At the ML-DFT-r2SCAN level, a-SiAlYOxNy (Si:Al:Y = 48:36:16, O:N = 89:11) (remark: a learned potential made the glass) shows a ΔEf of -2.90 eV per atom.
According to ML-DFT-r2SCAN, a-Si0.83Sc0.17O1.915 (remark: a learned potential made the glass) has a ΔEf of -3.02 eV per atom.
According to ML-DFT-r2SCAN, a-Al0.76Ge0.24O1.62 (remark: a learned potential made the glass) has a ΔEf of -2.84 eV per atom.
According to ML-DFT-r2SCAN, a-SiNbAlOxNy (Si:Nb:Al = 56:32:12, O:N = 64:36) (remark: a learned potential made the glass) has a ΔEf of -2.14 eV per atom.
According to ML-r2SCAN+D3, a-Si0.13As0.12Te0.17S0.58 (remark: a learned potential made the glass) has a ΔEf of -0.24 eV per atom.
According to ML-DFT-r2SCAN, a-Y0.39Mg0.32Si0.29O1.485 (remark: a learned potential made the glass) has a ΔEf of -3.30 eV per atom.
At the ML-r2SCAN+D3 level, a-Ga0.08Al0.07Se0.18S0.67 (remark: a learned potential made the glass) shows a ΔEf of -0.19 eV per atom.
At the ML-DFT-r2SCAN level, a-SiAlScOxNy (Si:Al:Sc = 58:29:13, O:N = 76:24) (remark: a learned potential made the glass) shows a ΔEf of -2.56 eV per atom.
According to ML-r2SCAN+D3, amorphous As22Sb34Ge9Se27Te8 (remark: a learned potential made the glass) has a ΔEf of -0.02 eV per atom.
At the ML-DFT-r2SCAN level, a-Si0.68Sc0.32O1.84 (remark: a learned potential made the glass) shows a ΔEf of -3.12 eV per atom.
According to ML-DFT-r2SCAN, a-Ga0.86Ge0.14O1.57 (remark: a learned potential made the glass) has a ΔEf of -2.23 eV per atom.
At the ML-r2SCAN+D3 level, a-Si0.03As0.36Se0.61 (remark: a learned potential made the glass) shows a ΔEf of -0.06 eV per atom.
At the ML-r2SCAN+D3 level, a-Ge0.21Si0.22Se0.57 (remark: a learned potential made the glass) shows a ΔEf of -0.25 eV per atom.
At the ML-r2SCAN+D3 level, a-Ge0.48Te0.52 (remark: a learned potential made the glass) shows a ΔEf of 0.05 eV per atom.
At the ML-DFT-r2SCAN level, a-Ge0.8Ta0.2O2.1 (remark: a learned potential made the glass) shows a ΔEf of -2.30 eV per atom.
According to ML-DFT-r2SCAN, a-Si0.79Al0.18Ti0.03O1.91 (remark: a learned potential made the glass) has a ΔEf of -2.94 eV per atom.